Estimated by a model fitted to DFT

α-quartz SiO2 (P3221), vacancy of O next to interstitial H by surrogate hybrid DFT (HSE06) → binding energy (positive if they attract) (v_O(0) + H_i(0) → v_O–H_i(0)) 1.08 eV
monoclinic zirconium oxide, W on the Zr site next to Cl in an interstitial position (W_Zr–Cl_i) by ML-estimated hybrid DFT (HSE06) → binding energy (positive if they attract) (W_Zr(+2) + Cl_i(0) → W_Zr–Cl_i(+2)) 0.21 eV
β-Ga2O3 (C2/m), Na on Ga's site next to interstitial H by ML-estimated hybrid DFT (HSE06) → binding energy (positive if they attract) (Fermi level at the conduction band's bottom) 1.4 eV
4H-SiC (P63mc), In on Si's site next to Na on C's site by estimated hybrid DFT (HSE06) → binding energy (positive if they attract) (In_Si(-1) + Na_C(-1) → In_Si–Na_C(-2)) 0.32 eV
wurtzite zinc(II) oxide (No. 186), Sn on the Zn site next to Cl in an interstitial position (Sn_Zn–Cl_i) by ML-estimated hybrid DFT (HSE06) → binding energy (positive if they attract) (Fermi level at mid-gap) -1.05 eV
α-quartz germanium oxide, Mg on the Ge site next to Si on the Ge site (Mg_Ge–Si_Ge) by estimated hybrid DFT (HSE06) → binding energy (positive if they attract) (Mg_Ge(-2) + Si_Ge(0) → Mg_Ge–Si_Ge(-2)) 0.14 eV
wurtzite gallium(III) nitride (No. 186), P on the Ga site next to O in an interstitial position (P_Ga–O_i) by ML-estimated hybrid DFT (HSE06) → binding energy (positive if they attract) (Fermi level at the valence band's top) 0.08 eV
zinc-blende gallium(III) arsenide (No. 216), Cl on the As site next to vanadium in an interstitial position by surrogate hybrid DFT (HSE06) → binding energy (positive if they attract) (Cl_As(+2) + vanadium_i(+1) → Cl_As–vanadium_i(+3)) -0.33 eV
2H-tungsten diselenide, Re on the W site next to Cr in an interstitial position (Re_W–Cr_i) by ML-hybrid DFT (HSE06) → binding energy (positive if they attract) (Fermi level at mid-gap) 0.32 eV
baddeleyite-type hafnium dioxide, Nb on the Hf site next to C in an interstitial position (Nb_Hf–C_i) by surrogate hybrid DFT (HSE06) → binding energy (positive if they attract) (between neutral defects) 1.13 eV
c-boron nitride, Ga on the B site next to H in an interstitial position (Ga_B–H_i) by ML-hybrid DFT (HSE06) → binding energy (positive if they attract) (Ga_B(0) + H_i(-1) → Ga_B–H_i(-1)) 0.63 eV
hexagonal lanthanum(III) oxide (No. 164), Na on the La site next to Re on the La site (Na_La–Re_La) by estimated hybrid DFT (HSE06) → binding energy (positive if they attract) (Fermi level at mid-gap) 0.74 eV